Neural-network predictions for known or invented materials (not calculations)

CsBeScSe3 (Cmcm) by ML-r²SCAN+rVV10 → electron band mass 0.80 m₀
ZnSO3 (Pbca) by ML-DFT (r2SCAN) → electron band mass 1.52 m₀
TlLa3O6 (Ia-3), carriers: electrons by ML-HSE06 with spin-orbit coupling where it matters, over all directions → electron band mass 0.50 m₀
CrLa2N4 (Pnma) by ML-DFT (r2SCAN) → electron band mass 1.51 m₀
GeSi8C9 (Pnnm) by ML-r²SCAN+rVV10 → electron band mass 0.41 m₀
CoSrCl4 (I4_1/amd) by ML-r²SCAN+U+rVV10 → electron band mass 26.1 m₀
C12H22N4O10 (P-1) by ML-r²SCAN+rVV10 → electron band mass 9.5 m₀
C14H12CdN4Se5P2 (C2/c) by ML-r²SCAN+rVV10 → electron band mass 4.3 m₀
FeGaAs2O8 (P3_221) by ML-r²SCAN+U+rVV10 → electron band mass 35 m₀
AgScCeKCs4Cl12 (P3) by ML-r²SCAN+U → electron band mass 38 m₀
BeGeSbP (Cc) by ML-DFT (r2SCAN) → electron band mass 0.35 m₀
SnAlSrH (P3m1) by ML-r²SCAN+rVV10 → electron band mass 0.28 m₀
CoFrBr3 (P6_3/mmc) by ML-r²SCAN+U+rVV10 → electron band mass 23.7 m₀
Fe4CrP3O14 (I4_1md) by ML-r²SCAN+U → electron band mass 20.7 m₀
Ga2CaTe4 (Cccm) by ML-r²SCAN+rVV10 → electron band mass 0.241 m₀
AlBrO2 (P2/c) by ML-r²SCAN+U → electron band mass 0.48 m₀
NaSrNb2F10 (P2) by ML-DFT (r2SCAN) → electron band mass 27.4 m₀
GeI2O6F2 (P2_1) by ML-r²SCAN+rVV10 → electron band mass 1.42 m₀
SnGa2LaCl4F2 (P1) by ML-DFT (r2SCAN) → electron band mass 1.67 m₀
Sr4Ba2I3Cl3F6 (P4mm) by ML-r²SCAN+rVV10 → electron band mass 0.57 m₀
Ba2YUTi2CrO12 (P1) by ML-r²SCAN+U → electron band mass 10.1 m₀
OsFeNb2Sb2 (P-4m2) by ML-DFT (r2SCAN) → electron band mass 0.36 m₀
MgFr2H4 (I4/mmm) by ML-DFT (r2SCAN) → electron band mass 0.46 m₀
KLu(TeO4)2 (R-3) by ML-DFT (r2SCAN) → electron band mass 0.59 m₀